Estimated by a model fitted to DFT

{"compound": "Al(110)/Nb2GaC(10-10)", "method": "estimated r²SCAN+rVV10", "work of separation [J/m²]": 2.1}
{"compound": "Pm-3m CoAl(100) on P4/nmm ZrS(001)", "method": "estimated r²SCAN+rVV10", "work of separation [J/m²]": 3.1}
{"compound": "NiB(010)/MoP2(111)", "method": "estimated r²SCAN+rVV10", "work of separation [J/m²]": 2.4}
{"compound": "Rh(001) on top of N-terminated tungsten carbide-type TaN(0001)", "method": "estimated r²SCAN+rVV10", "remark": "this method has passed no lab check, and failed one on pairs that react", "work of separation [J/m²]": 3.7}
{"compound": "I4/mcm Hf2Si(101) on Fm-3m ThN(100)", "method": "estimated r²SCAN+rVV10", "work of separation [J/m²]": 2.3}
{"compound": "Bi(0001) on top of TiAl-terminated Ti3AlC(111)", "method": "estimated r²SCAN+rVV10", "remark": "this method has passed no lab check, and failed one on pairs that react", "work of separation [J/m²]": 1.5}
{"compound": "Cr5B3(101)/ZrGe(110)", "method": "estimated r²SCAN+rVV10", "work of separation [J/m²]": 3.7}
{"compound": "Zr2Si(211)/TiAlN2(001) [rock salt (100)]", "method": "estimated r²SCAN+rVV10", "work of separation [J/m²]": 2.6}